Rough figures, taken from calculations and perturbed at random

We ran approximate DFT-HSE06 on migration of the Ge interstitial in wurtzite BeO (q=+4) (remark: In r2SCAN another form that isn't compact lies up to 0.2 eV below the one that the barrier counts from) and found that its 3D migration energy barrier E$_m$ is 2.78 eV.